Estimates from a network trained on simulations for real and hypothetical materials (not calculations).

With ML-r2SCAN+U, we obtain for the (140) surface of AgBiTeSO3 [Pbcm] (from the bulk band edges) a valence band maximum below the vacuum level of 5.47 eV.

Calculations on the (110) surface of La3Si2O8Cl [Pnma] (from the bulk band edges) with ML-r2SCAN yield a valence band maximum below the vacuum level of 6.84 eV.

With ML-HSE06, we obtain for the (111) Cu₂Sr₂NaN₃ surface [No. 15] (from the bulk band edges) a valence band maximum below the vacuum level of 3.15 eV.

Calculations on the (111) facet of lead selenide (PbSe) [No. 8] (from the bulk band edges) with ML-r2SCAN+rVV10 yield a valence band maximum below the vacuum level of 4.66 eV.

With ML-r2SCAN, we obtain for the (112) Ti₂SrRaS₆ surface [No. 123] (from the bulk band edges) a valence band maximum below the vacuum level of 5.65 eV.

Calculations on the (100) Ti₄Lu₂O₁₁ surface [No. 15] (from the bulk band edges) with ML-HSE06 yield a valence band maximum below the vacuum level of 8.30 eV.

With ML-r2SCAN, we obtain for the (102) surface of KCrO3Cl [P21/c] (from the bulk band edges) a valence band maximum below the vacuum level of 7.97 eV.

Calculations on the (111) Mn₂CaF₆ surface [No. 68] (from the bulk band edges) with ML-HSE06 yield a valence band maximum below the vacuum level of 7.06 eV.

With ML-HSE06, we obtain for the (110) Sn₁₉Ge₄ surface [No. 217] (from the bulk band edges) a valence band maximum below the vacuum level of 4.72 eV.

Calculations on the (001) facet of scandium chloride (ScCl₃) [No. 62] (from the bulk band edges) with ML-r2SCAN yield a valence band maximum below the vacuum level of 8.38 eV.

With ML-r2SCAN, we obtain for the (001) CsNbAs₂S₈ surface [No. 12] (from the bulk band edges) a valence band maximum below the vacuum level of 4.56 eV.

Calculations on the (112̄2) HgLu₂SiO₆ surface [No. 162] (from the bulk band edges) with ML-r2SCAN yield a valence band maximum below the vacuum level of 6.25 eV.